| Formula | Space group | Method | Shear modulus [GPa] |
|---|---|---|---|
| Re<sub>3</sub>In<sub>9</sub>Ti<sub>12</sub>N<sub>5</sub> | Pm-3m, no. 221 | ML-r2SCAN | 78 |